These calculated values have been blurred a little, so none is exact

{"compound": "o-HfO2", "space_group": "Pca21", "system": "Si replacing a Hf atom next to Zr substituting for Hf", "method": "approximate HSE06", "energy released by the reaction Si_Hf(+1) + Zr_Hf(0) → Si_Hf–Zr_Hf(+1) [eV]": 0.53}
{"compound": "zinc-blende ZnSe", "system": "Al_Zn substitution next to the Se vacancy", "method": "approximate HSE06", "remark": "the host may rearrange around Al_Zn–v_Se(-1)", "binding energy when E_F lies at the conduction band's bottom [eV]": 1.06}
{"compound": "hexagonal La2O3", "system": "nearest-neighbour configuration of substitutional Si on the La site and a single Al atom replacing La", "method": "approximate HSE06", "ε(+2/+1) − E_V [eV]": 0.93}
{"compound": "bixbyite In2O3", "system": "Mo_In-F_i complex", "method": "approximate HSE06", "remark": "Mo_In–F_i(+2) is lower with its parts further apart", "+2/+1 level relative to the VBM [eV]": 1.57}
{"compound": "α-quartz SiO2", "system": "complex of arsenic on the silicon site and a sulfur atom occupying an oxygen site", "method": "approximate HSE06", "binding energy for As_Si(0) + S_O(0) → As_Si–S_O(0) [eV]": 1.1}
{"compound": "Y2O3", "space_group": "Ia-3", "system": "Au in interstitial configuration in the -1 charge state, bixbyite", "method": "approximate HSE06", "long-range migration barrier (in all three dimensions) [eV]": 1.66}
{"compound": "BN", "system": "0 state of the interstitial Mn atom, hexagonal, unpaired electrons: 3", "method": "approximate r2SCAN", "long-range migration barrier (within the (0 0 1) plane) [eV]": 0.64}
{"compound": "monoclinic ZrO2", "space_group": "P21/c", "system": "first-neighbour pair formed by a single Cl atom replacing O and Al substituting for Zr", "method": "approximate HSE06", "charge-neutral pair binding energy [eV]": 6.07}